Estimated by a model fitted to DFT

formula  method  remark  W_sep [J/m2]
BN (110) (zinc blende type)/Ru (0001) interface  surrogate r2SCAN+rVV10  this method failed its lab check  2.07
hexagonal Dy (10-11) with a tetragonal MoO2 (100) overlayer  surrogate r2SCAN+rVV10  -  4.04
hexagonal K3Sb (0001) with a fluorite-type NiSi2 (111) overlayer  surrogate r2SCAN+rVV10  this method failed a lab check: work of separation  0.85
monoclinic MoO2 (10-1) with a ZrSi2-type HfGe2 (001) overlayer  surrogate r2SCAN+rVV10  -  1.46
Fm-3m Pd(110) on C2/m Zn2V2O7(021)  surrogate r2SCAN+rVV10  this method failed a lab check: work of separation  1.23
orthorhombic Ru5Si3 (010) with an α-Ti3AlC2 (0001) overlayer  surrogate r2SCAN+rVV10  -  5.1
orthorhombic ScAlO3 (001) with a cubic Sr3SnO (110) overlayer  surrogate r2SCAN+rVV10  this method failed a lab check: work of separation  0.96
fluorite-structured CoSi2 (111)/Sr (001) interface  surrogate r2SCAN+rVV10  this method has passed no lab check, and failed one on pairs that react  2.04
orthorhombic CaCl2 (110) with a hexagonal WC (10-10) overlayer  surrogate r2SCAN+rVV10  this method failed a lab check: work of separation  0.28
P4/mmm TiAl(110) on Immm V3B4(112)  surrogate r2SCAN+rVV10  -  3.84
tetragonal AgGaSe2 (101) with a hexagonal TaB2 (10-12) overlayer  surrogate r2SCAN+rVV10  this method failed a lab check: work of separation  2.42
Pbam Bi2Al4O9(001) on Pbca PdS2(001)  surrogate r2SCAN+rVV10  -  0.34
β-BaCu4S3 (011) with a rhombohedral KDyS2 (10-14) overlayer  surrogate r2SCAN+rVV10  -  0.8
Fm-3m Pd(100) on Cmc21 BaMgF4(010)  surrogate r2SCAN+rVV10  this method failed a lab check: work of separation  0.54
cubic CoSi (111) with an α-MoGe2 (001) overlayer  surrogate r2SCAN+rVV10  -  4.03
Pm-3m FeCo(110) on Im-3m Nb(110)  surrogate r2SCAN+rVV10  -  4.94
orthorhombic Pd3B (010) with an antifluorite Rh2P (110) overlayer  surrogate r2SCAN+rVV10  -  2.62
tetragonal BaS3 (001) with a tetragonal YB4 (001) overlayer  surrogate r2SCAN+rVV10  this method failed a lab check: work of separation  3.15
Pm-3m VTc(100) on Fm-3m MgO(100)  surrogate r2SCAN+rVV10  this method failed a lab check: work of separation  2.83
pyrochlore Bi2Ru2O7 (110) with a B2 VTc (110) overlayer  surrogate r2SCAN+rVV10  -  3.79
cubic YPd3 (100) with a tetragonal TaAs (001) overlayer  surrogate r2SCAN+rVV10  -  4.36
hexagonal GaN (0001)B with a CaFe2O4-type SrIn2O4 (100) overlayer  surrogate r2SCAN+rVV10  -  2.86
C40-structured TaSi2 (10−11)/Be (0001) interface  surrogate r2SCAN+rVV10  this method has passed no lab check, and failed one on pairs that react  3.06
orthorhombic CaNb2O4 (100) with a cubic TiN (100) overlayer  surrogate r2SCAN+rVV10  this method failed a lab check: work of separation  1.42